crystal  symmetry  functional  plasma frequency [eV]
Ni2Sn  Pnma, #62  ML-r2SCAN  4.34
TaVHgC  P-3m1, #164  ML-r2SCAN  3.20
Ge7IrTe16  I-4, #82  ML-r²SCAN+rVV10  1.24
La3Mg6Zn7Ni12  P2/m, #10  ML-r2SCAN  3.21
La2Ir5Al5  Pmmm  ML-r2SCAN  4.34
GdMg5Sb4  P-3m1, #164  ML-r2SCAN  1.93
Sc2Ag6ZnIn  R-3m, #166  ML-r2SCAN  3.96
MnIr4CuGa2  P4/mmm, #123  ML-r2SCAN  4.23